compound & symmetry & functional & elastic constant (C66) [GPa] \\
\hline
Ti5Ge2Sb & I4/mcm & ML-r2SCAN & 81.0 \\
Y2AgSn & Amm2 & ML-r2SCAN & 61.3 \\
Ba2Sm2MnFe3O11 & P1 & ML-r2SCAN & 82.9 \\
BaSr(SO3)2 & C2/c & ML-r2SCAN & 20.8 \\
Bi$_{6}$Sc$_{9}$SN$_{2}$ & C2/c & ML-r2SCAN+rVV10 & 43.1 \\
Cs$_{2}$BaAs$_{2}$ & P4/mbm & ML-r2SCAN & 11.5 \\
BaAgTiS3 & Pnma & ML-r2SCAN & 31.6 \\
VLuN$_{3}$ & P$\bar{1}$ & ML-r2SCAN+U & 80.9 \\
RuP$_{2}$O$_{7}$ & P$\bar{1}$ & ML-r2SCAN & 48.4 \\
MgFe2Co3 & P4/mmm & ML-r2SCAN & 118.9 \\
Ga4GeS7 & Pc & ML-r2SCAN & 19.9 \\
Rh$_{3}$Nb$_{2}$Ta & P4/mmm & ML-r2SCAN & 40.7 \\
Sn$_{3}$AlBa$_{3}$ & C2/m & ML-r2SCAN & 20.2 \\
Rh4W5Mo & P4/mmm & ML-r2SCAN & 104.0 \\
RuMn$_{3}$Sr$_{6}$O$_{14}$ & Amm2 & ML-r2SCAN+U & 82.3 \\
BiAg$_{3}$Zr$_{3}$La$_{2}$S$_{12}$ & Imma & ML-r2SCAN & 21.7 \\
SnSi & P2$_{1}$/c & ML-r2SCAN & 39.3 \\
BiAg$_{3}$LaLi$_{2}$Sb & C2/m & ML-r2SCAN+rVV10 & 29.5 \\
V$_{3}$Se$_{10}$As & P$\bar{4}$m2 & ML-r2SCAN+rVV10 & 23.7 \\
Y$_{6}$PAs$_{3}$Se$_{2}$ & I4/mmm & ML-r2SCAN+rVV10 & 49.6 \\
SnCuSr & Imm2 & ML-r2SCAN & 29.6 \\
AgSr$_{4}$Ge & P1 & ML-r2SCAN & 12.6 \\
Au$_{4}$Tc$_{2}$Fe$_{3}$ & C2/m & ML-r2SCAN & 74.3 \\
ZnH$_{22}$W$_{2}$C$_{18}$Se$_{4}$N$_{8}$ & P$\bar{1}$ & ML-r2SCAN+rVV10 & 8.5 \\
Ba24ScBi2ClO31 & P2 & ML-r2SCAN & 29.9 \\
Sn$_{2}$AuSc$_{3}$ & P4/mmm & ML-r2SCAN & 44.0 \\
GaZn$_{2}$Ba$_{8}$ & C2/m & ML-r2SCAN & 7.5 \\
Y2CoSi & Amm2 & ML-r2SCAN & 58.3 \\
Sn$_{3}$IrY$_{3}$ & Cmcm & ML-r2SCAN & 46.0 \\
Sn$_{2}$MoSr$_{2}$ & P4/mbm & ML-r2SCAN & 33.1 \\
CrMgO$_{4}$ & Cmcm & ML-r2SCAN+U & 47.8 \\
Zr$_{2}$CoGeZn & P2$_{1}$/m & ML-r2SCAN & 72.7 \\